Approximate values from a learned model for materials that may not exist

When Ba3Nb2O8(0001) grown on K2PtS2(011) is calculated with ML-r2SCAN+rVV10 (remark: this method failed a lab check), the work of separation is 0.66 J m-2.
We ran ML-r2SCAN+rVV10 on TiSi(001) grown on Yb(111) (remark: this method failed a lab check) and found that its work of separation is 2.33 J m-2.
When TiPtGe(110) grown on CuGaSe2(110), lattice match 2 is calculated with ML-r2SCAN+rVV10 (remark: this method failed a lab check), the work of separation is 1.89 J m-2.
We ran ML-r2SCAN+rVV10 on P63/mmc V2AlC(0001) on Fd-3m LaNi2(100) (remark: this method failed a lab check) and found that its work of separation is 3.53 J m-2.
We ran ML-r2SCAN+rVV10 on LiGa(110) grown on Cu3NbSe4(110), lattice match 2 (remark: this method failed a lab check) and found that its work of separation is 1.05 J m-2.
When MoP2(010) grown on Li2PtO2(001) (Immm) is calculated with ML-r2SCAN+rVV10 (remark: this method failed a lab check), the work of separation is 0.55 J m-2.
When HfO2(010) (Pbca) grown on AlInP2(001) [zincblende (100)] is calculated with ML-r2SCAN+rVV10 (remark: this method failed a lab check), the work of separation is 1.12 J m-2.
We ran ML-r2SCAN+rVV10 on AlInN2(110) [wurtzite (10-10)] grown on SnO2(110), lattice match 2 (remark: this method failed a lab check) and found that its work of separation is 1.72 J m-2.